Estimates only: a machine-learned model predicted what each named method would give, and no value below is a calculation or measurement. Some random noise has been added.

Modelling the Sn(100)-on-zircon-type ZrSiO$_4$(101) interface carrying O at a dose of 1.2e15 cm^-2 (remark: not checked against measurements) with ML-predicted DFT-r2SCAN, one finds that the relaxed interfacial work of separation is about 1.04 J m-2.
For the vacancy–Pd complex (V_La–Pd_La) in hexagonal La2O3, the pair binding energy (neutral defects, energy cost of separating the pair) at the ML-predicted DFT-HSE06 level of theory is -0.53 eV.
Checked the ML-predicted DFT-HSE06 binding energy (separated minus paired, all defects neutral) for a complex of As substituting for S and the Hf adatom at nearest-neighbour separation in 1L-MoS$_2$ and got 0.6 eV.
Using ML-predicted DFT-HSE06, we find that the binding energy for neutral defects (positive = bound) for Cl on S's site next to Ga on Zn's site in zinc-blende ZnS (F-43m) is about 0.4 eV.
For the binding energy E<sub>b</sub> for neutral defects (> 0 is attractive) for the (W<sub>Ge</sub> + Sc<sub>Si</sub>) complex in zinc-blende SiGe (F-43m, ordered alloy), the ML-predicted DFT-HSE06 value is 1.3 eV.
The table lists the ML-predicted DFT-HSE06 binding energy (positive if they attract) (between neutral defects) for La on In's site next to Ta on In's site in zinc-blende InP (F-43m) as 0.6 eV.
ML-predicted DFT-r2SCAN puts the segregation energy (dopant energy at the best interface site minus that inside the semiconductor) for a single Mg atom replacing Si at the interface between amorphous Tb$_2$O$_3$ and Si(001) (remark: an idealized interface; a learned potential made the glass) at -1.7 eV.
For a niobium–bismuth defect pair (Nb_Al–Bi_O) in θ-alumina (C2/m), ML-predicted DFT-HSE06 gives the pair binding energy for neutral defects (energy cost of separating the pair) as 2.62 eV.
Going by ML-predicted DFT-HSE06, the pair binding energy (neutral pair from neutral constituents, positive means attraction) for a pair made of substitutional yttrium and an interstitial fluorine atom (Y$_{\mathrm{Ge}}$–F$_{\mathrm{i}}$) in diamond-cubic Ge (Fd$\bar{3}$m) should be 1.88 eV.
According to ML-predicted r2SCAN+rVV10, the relaxed interfacial work of separation for a layer of Pb(111) on a substrate of Zr-terminated 211 MAX-type Zr$_2$SnC(0001) with Cl at 1.29 monolayer coverage sandwiched between them (remark: this method has passed no lab check, and failed one on pairs that react) equals 1.14 J m-2.
If ML-predicted DFT-HSE06 is used for arsenic substituting for oxygen neighboring an interstitial titanium atom in α-stannous oxide (P4/nmm, tetragonal), the resulting pair binding energy (energy released on pairing) for neutral pair from neutral constituents is 0.89 eV.
In the case of the (V_Al–Zr_Al) defect complex in zinc blende aluminum arsenide (F-43m, cubic), the binding energy for neutral defects (energy cost of separating the pair) from ML-predicted DFT-HSE06 is 1.6 eV.
